formula  method  remark  ideal work of separation [J m-2]
bilayer Nb2ZrSe4  ML-r2SCAN+rVV10  this method failed a lab check  0.373
bilayer HgCl3  ML-r2SCAN+rVV10  this method failed a lab check  0.245
bilayer Al2S3  ML-r2SCAN+rVV10  this method failed a lab check  0.322
bilayer Ca3Cu2O4Br2  ML-r2SCAN+rVV10  this method failed a lab check  0.301